Surrogate-model predictions for possibly hypothetical materials (not simulated directly).

formula, space group, method, result
HfGa3Te6Pt21Rh8, I-4m2, ML-r2SCAN, plasma frequency 2.63 eV
Li3Cu13, "Im-3m, cubic", ML-r2SCAN, plasma frequency 7.34 eV
Sr2In3Al4P, "P-4m2, tetragonal", ML-r2SCAN, plasma frequency 4.51 eV
Fe18As3Pd5Pt10, "P2/m, monoclinic", ML-r2SCAN, unscreened plasma frequency ω_p from the r²SCAN functional 3.93 eV
ZrNi3Te29Pt10, "Cmcm, orthorhombic", ML-r2SCAN+rVV10, plasma frequency 2.24 eV
MgTi2Ta, "P4/mmm, tetragonal", ML-r2SCAN, plasma frequency 3.03 eV
La5Mn2Sn3Te8, P4/mmm, ML-r2SCAN+rVV10, plasma frequency 3.05 eV
La2AuPd3Sn4, "P-4m2, tetragonal", ML-r2SCAN, plasma frequency 4.81 eV